Estimates for ideal, clean interfaces

According to ML-r2SCAN+rVV10, F-43m CdTe (110) on an I-42d ZnGeAs2 (110) substrate has a work per unit area to separate the interface into two free surfaces of 0.47 J m⁻².